# A fitted model's guesses for materials that may not exist (not first-principles results)

We ran an ML model of a dielectric-dependent hybrid+SOC on the PbTiO$_{3}$/Ba$_{0.5}$Ca$_{0.5}$Hf$_{0.5}$Ti$_{0.5}$O$_{3}$ interface, pseudomorphic on BaHf$_{0.25}$Ti$_{0.75}$O$_{3}$(001) (remark: this method failed a lab check) and found that its hole barrier from the first layer into the second is 1.30 eV.
When Y vacancy diffusion in Y$_{2}$O$_{2}$(CN$_{2}$) (yttrium oxycyanamide) [No. 164] (ion charge: 3, path: the easiest) is calculated with ML-HSE06 on a learned potential's paths, the migration barrier is 2.58 eV.
When SrB2Se6 [P6mm] is calculated with ML-HSE06, the predicted band gap is 2.57 eV.
When Na3Mg(CO3)2Cl [Fd-3] is calculated with ML-HSE06, the electronic permittivity is 2.26.